crystal  functional  remark  work of separation [J/m²]
two-layer NbRuTe4 slab  ML-r2SCAN+rVV10  this method failed a lab check  0.372
bilayer SBr2  ML-r2SCAN+rVV10  this method failed a lab check  0.210
two-layer Ti2PTe2 slab  ML-r2SCAN+rVV10  this method failed a lab check  0.371
bilayer MgTl2Se4  ML-r2SCAN+rVV10  this method failed a lab check  0.275
bilayer CaLa2O4  ML-r2SCAN+rVV10  this method failed a lab check  0.394
two-layer ReTeS slab  ML-r2SCAN+rVV10  this method failed a lab check  0.334
two-layer LaTeI slab  ML-r2SCAN+rVV10  this method failed a lab check  0.199
two-layer SAs slab  ML-r2SCAN+rVV10  this method failed a lab check  0.279